Estimates, from a fitted model

Columns: ML-estimated volume modulus [GPa]; ML-estimated average volume per atom [Å³ per atom]; ML-estimated thermal conductivity λ [W m⁻¹ K⁻¹]; ML-estimated modulus of rigidity [gigapascals]
CoSb0.8As0.2 | 138, 16.0, 17.4, 72
Br6H2Se | 9.8, 27, 0.88, 5.4
Sn2.9Sb9.1O4 | 40.0, 24, 5.9, 21.4
HfTaTiW | 157, 18.2, 23.0, 55
Cr2O8PTa | 135, 11.1, 4.44, 88
Al2GeO5 (Pnnm) | 143, 11.1, 6.1, 88
AlN2Ti3 | 201, 11.8, 11.6, 122
PSN | 30.4, 17.8, 12.5, 25.3
OSc6 | 76, 21, 8.3, 42.2
La0.25Gd0.75N1.007O0.015 | 147, 16.1, 3.41, 83
Al4Mo | 118, 15.6, 8.2, 85
Cl2Ge2O3 | 18.0, 20, 2.86, 12.4
Ba6Fe8Be1.95S13.05 | 59, 21, 1.41, 30.7
Fe4LiSb12 (Im-3) | 91, 22, 1.75, 51
Sr0.0203Ca0.0607Mg0.069Al1.9Fe2.925Si3O12 | 178, 9.6, 4.32, 94
CGa4 | 88, 16.5, 11.0, 53
CaFe2N2 | 108, 12.2, 8.0, 58
EuO4Te | 107, 13.6, 3.24, 49.4
I3PdTl (Cmcm) | 15.7, 35, 0.53, 7.1
BaFe2O12S4 | 46.1, 13.7, 2.24, 26.2
Ca3Fe2O5 | 111, 12.8, 4.47, 61
CoH | 196, 6.5, 36.9, 97
FeAlVGa | 147, 13.3, 7.9, 78
Nd3S6Yb | 82, 23, 1.28, 36.4